Estimates, from a fitted model

For each compound: ML-estimated thermal conductivity k [W/(m K)]; ML-estimated Young's modulus [GPa]
HgBr₁.₂Cl₀.₈ 0.472, 16.6
Cr9Se3S8 2.10, 80
Tl₄PbCl₆ 0.317, 21.8
CoSbSe 6.3, 181
Mg₂Ge₀.₅Si₀.₅ 4.09, 107
P2Mn 13.6, 305
Li₃Sb₂I₆F₃ 0.56, 22.0
CeOSbS2 0.91, 75